Estimated by a model fitted to DFT

| Crystal | Symmetry | Case | Theory | Result |
|---|---|---|---|---|
| AlAs | F-43m | Cl substituting As and migrating via a As vacancy with charge -1, zinc-blende | estimated r2SCAN | hopping barrier for long-range diffusion 2.79 eV |
| SiC | P63mc | Cr_Si–V_Si complex carrying total charge +2, 4H | surrogate r2SCAN | activation energy for migration 5.42 eV |
| fluorite CaF2 | - | vacancy-mediated S_F (V_F partner) with charge 0 | ML-estimated HSE06 | diffusion barrier 1.84 eV |
| HfSiO4 | I41/amd | interstitial Co in charge state +2, zircon-type | surrogate r2SCAN | hopping barrier for long-range diffusion 0.58 eV |
| GaAs | - | interstitial Al atoms in the 0 charge state, zinc-blende | ML-HSE06 | migration barrier 1.23 eV |
| SnO | - | Zr_int with charge +4, tetragonal | surrogate r2SCAN | migration enthalpy 1.37 eV |
| Ag | - | Ga_Ag with a neighbouring V_Ag, fcc | ML-estimated r2SCAN | migration barrier 0.56 eV |
| In2O3 | Ia-3 | +1 state of B interstitial, bixbyite | estimated r2SCAN | migration barrier 1.76 eV |
| tetragonal ZrO2 | - | +2 state of diffusing Pt interstitials | estimated HSE06 | kinetic barrier to long-range diffusion 2.34 eV |
| YOF | - | W atom at an interstitial site in charge state +1, rhombohedral | ML-HSE06 | activation energy for migration 1.75 eV |
| Si3N4 | P63/m | C interstitial with charge 0, β-phase | estimated r2SCAN | kinetic barrier to long-range diffusion 1.14 eV |
| bcc Nb | - | vacancy-assisted O on Nb sites (with V_Nb) | surrogate r2SCAN | migration enthalpy 1.02 eV |
| Y2O3 | Ia-3 | vacancy-mediated Ni diffusion, bixbyite, on Y's site, paired with a vacancy of Y, charge -2 | ML-r2SCAN | migration barrier 2.49 eV |
| HfZrO4 | Pc | +1 state of interstitial Au atoms, ordered ferroelectric | ML-predicted HSE06 | long-range migration barrier 1.24 eV |
| β-Ga2O3 | - | Si interstitial with charge +2 | ML-r2SCAN | migration barrier 1.08 eV |
| TaN | - | Pd_N-V_N pair, WC-type | surrogate r2SCAN | kinetic barrier to long-range diffusion 4.77 eV |
| rutile TiO2 | - | Mo in interstitial configuration [+6] | estimated r2SCAN | long-range migration barrier 1.34 eV |
| La2O3 | P-3m1 | Pd migration by the interstitial mechanism, hexagonal, charge 0 | ML-predicted r2SCAN | energy barrier for diffusion (excluding formation) 0.76 eV |
| polar orthorhombic HfO2 | - | +1 state of interstitial As atoms | ML-predicted r2SCAN | migration enthalpy 1.41 eV |
| GaP | - | +1 state of the Ge interstitial, zinc-blende | ML-predicted r2SCAN | diffusion barrier 0.95 eV |
| bulk 2H-WS2 | - | Te in interstitial configuration [0] | estimated HSE06 | kinetic barrier to long-range diffusion 0.91 eV |
| ZnO | P63mc | Zn-site Ti with an adjacent Zn vacancy in the 0 charge state, wurtzite | ML-HSE06 | rate-limiting migration barrier 1.46 eV |
| LaAlO3 | - | Re interstitial in charge state +3, rhombohedral | ML-estimated r2SCAN | migration barrier 2.14 eV |
| Cu2O | Pn-3m | manganese migration by the interstitial mechanism, cuprite, charge +4 | ML-predicted HSE06 | diffusion barrier 0.8 eV |